Estimates, from a fitted model

Columns: ML-estimated c-axis length [angstroms]; ML-estimated energy of formation [eV/atom]; ML-estimated average volume per atom [Å³]; ML-estimated isotropic shear modulus [GPa]; ML-estimated nanoindentation hardness [GPa]
Ti<sub>0.45</sub>Hf<sub>4.55</sub>Sn<sub>3</sub> (No. 193): 6.5, -0.54, 21.5, 57, 4.81
DyRhP (P-62m): 5.5, -1.34, 17.26, 61, 6.9
Eu<sub>2</sub>CuN<sub>2</sub>O (No. 166): 12.6, -1.55, 14.49, 54, 6.8
Ge<sub>3</sub>La<sub>0.2</sub>Ru<sub>6</sub>Sm<sub>1.8</sub> (No. 189): 5.1, -0.49, 16.69, 70, 7.9
IrAu<sub>2</sub> (No. 123): 6.3, 0.21, 15.82, 60, 1.64
Mn<sub>3</sub>SbB<sub>0.546</sub>Pd<sub>0.364</sub> (No. 123): 7.1, -0.20, 14.52, 50, 4.96
SrRh<sub>4</sub>Ni<sub>2</sub> (No. 136): 4.92, -0.12, 15.65, 65, 4.05
Nb<sub>4</sub>Mn<sub>4</sub>Si<sub>7</sub> (No. 139): 5.3, -0.55, 13.57, 121, 12.4